Machine-learning estimates, not calculations

With ML-r2SCAN+rVV10, we obtain for Bi(01-12)/TaGe2(10-10) a work of separation of 1.6 J/m².
Calculations on MoN(11-20)/TiRe(111) with ML-r2SCAN+rVV10 yield a work of separation of 4.5 J/m².
With ML-r2SCAN+rVV10, we obtain for Im-3m Ir3Ge7(110) on P63/mmc AgAlO2(10-10) (remark: this method failed a lab check: work of separation) a work of separation of 1.2 J/m².
With ML-r2SCAN+rVV10, we obtain for Imm2 Cu2GeTe3(101) on P4/nmm BiOF(001) (remark: this method failed a lab check: work of separation) a work of separation of 0.4 J/m².